These calculated values have been blurred a little, so none is exact

[approximate hybrid DFT (HSE06)] wurtzite GaN in P63mc, Cd on Ga's site next to a vacancy of Ga (remark: Cd_Ga–v_Ga can rearrange into a lower defect): binding energy of the complex for Cd_{Ga}[−1] + V_{Ga}[−2] → (Cd_{Ga}-V_{Ga})[−3] (energy cost of separating the pair) = -0.08 eV